ML-r2SCAN gives RaCa$_{2}$CdTeO$_{7}$ [R$\bar{3}$] a density of states effective mass for electrons of 0.4 m0.
ML-r2SCAN predicts that Sc$_{2}$IrSi [P2$_{1}$/m] has a FM stabilisation energy against the most favourable competing order of 0 meV per magnetic atom.
ML-r2SCAN+rVV10 gives GaCoSe4 [C2/m] a C$_{abs}$/V of a small sphere in water (700–1350 nm) of 5.6 μm²/μm³.
ML-r2SCAN+SOC gives Rb$_{3}$AlH$_{6}$ [P2$_{1}$/c] a spin-orbit-induced spin splitting in the conduction band of 0 meV.
ML-r2SCAN gives ordered Rb$_{0.5}$Li$_{0.5}$GdO$_{2}$ [Cmcm] an electron effective mass along the c axis of 1.6 m0.
ML-r2SCAN+U predicts that Li2MnGe3O8 [R-3m] has a net magnetic moment μ of 0.00 μB/atom.
ML-r2SCAN gives CaYZnNiSn [F-43m] a reflectivity (550 nm) of 52 %.
ML-r2SCAN gives Zn$_{3}$CdIn$_{12}$FeCo$_{3}$ [Pmmm] a C$_{abs}$/V of a small sphere in water (700–1350 nm) of 3.4 μm²/μm³.
ML-r2SCAN+rVV10 with HSE06 band edges gives the B1 NdSb (100)/ferroelectric orthorhombic HfO$_{2}$ (100) interface (remark: this method failed a lab check; 4f levels left out) a p-type barrier height of 4.5 eV.
ML-r2SCAN gives Sr$_{5}$Mn$_{2}$HgAsO$_{12}$ [P312] a F$_{vib}$(298 K) of 23 meV atom⁻¹.
ML-r2SCAN gives FeCo$_{4}$GaTe$_{2}$ [R3m] an E$_{coh}$ of 3.9 eV/atom.
ML-r2SCAN predicts that Ba$_{2}$Zn$_{5}$In$_{3}$ [Cmme] has a reflectivity (633 nm) of 59 %.
ML-r2SCAN and r2SCAN+rVV10 predicts that Cd$_{2}$InAsS$_{2}$ [Cmc2$_{1}$] has a lattice contribution to the permittivity ε$_{latt}$ of 3.4.
ML-r2SCAN predicts that La3Mg7Mo4 [P4/mmm] has an imaginary part of the dielectric function at 633 nm of 24.
ML-r2SCAN+rVV10 gives C$_{10}$H$_{24}$Ga$_{2}$I$_{6}$Te$_{2}$ [P$\bar{1}$] a SOC-corrected cohesive energy of 3.6 eV/atom.
ML-r2SCAN gives Ce$_{6}$MgMn$_{6}$Mo$_{9}$N$_{26}$ [Cmm2] a FM stabilisation energy against the most favourable competing order of -130 meV per magnetic atom.